Estimates, from a fitted model

# ML-estimated Young's modulus [gigapascals]; ML-estimated atomic volume Ω [Å³ per atom]
SrNi is 41.1 27
Ti0.4Zr0.6B2 is 539 9.5
Ti$_{0.16}$V$_{0.84}$C is 473 9.4
CuAs$_{3}$ is 85 21
CdB$_{2}$C$_{2}$ is 235 10.2
hexagonal Fe$_{2}$AlO [P6$_{3}$/mmc, hexagonal] is 212 10.7
Zr$_{2}$Ti$_{3}$Sb$_{2}$C$_{3}$ is 214 15.3
CuHg [P4/mmm] is 54 16.1
Zr0.5V0.5O2 is 243 10.7
Eu$_{3}$YCo$_{3}$ClO$_{10}$ is 142 12.6
Ti$_{2}$InNi$_{1.92}$Ag$_{0.08}$ is 169 15.0
Nb$_{0.33}$N$_{0.335}$Al$_{0.3216}$Ga$_{0.0134}$ is 289 12.5
Ta$_{0.63}$V$_{0.37}$C is 503 10.4
Ti$_{0.75}$W$_{0.25}$C is 509 10.3
Si$_{0.9}$Ni$_{0.1}$ is 146 16.2
Al$_{0.8}$Co$_{6.32}$W$_{0.264}$Nb$_{0.616}$ is 236 11.9